amorphous Si43La39Sc18 oxynitride with 12% N by ML-DFT-r2SCAN (remark: a learned potential made the glass) => predicted E_g (with band tails) 3.64 eV
amorphous AsTeS (atomic ratio As:Te:S = 77:5:18) by ML-DFT-HSE06 (remark: a learned potential made the glass) => predicted band gap E_g excluding band-tail states 1.76 eV
amorphous Ge26.3La6.2Ti4O50.8N12.7 by ML-DFT-r2SCAN (remark: a learned potential made the glass) => predicted E_g (with band tails) 2.70 eV
amorphous Mg49Si27Sc20Y4 oxide by ML-DFT-HSE06 (remark: a learned potential made the glass) => predicted E_g (with band tails) 5.32 eV
amorphous GeAsS (atomic ratio Ge:As:S = 20:47:33) by ML-r2SCAN+D3 (remark: a learned potential made the glass) => predicted band gap E_g excluding band-tail states 1.54 eV
amorphous GaGeTeSe (atomic ratio Ga:Ge:Te:Se = 6:61:18:15) by ML-r2SCAN+D3 (remark: a learned potential made the glass) => predicted band gap E_g excluding band-tail states 1.20 eV
amorphous Si15.4Ta14.1La2.6O63.8N4.1 by ML-DFT-HSE06 (remark: a learned potential made the glass) => predicted E_g (with band tails) 4.43 eV
amorphous Sb16As18Se53Te13 by ML-r2SCAN+D3 (remark: a learned potential made the glass) => predicted band gap E_g excluding band-tail states 1.33 eV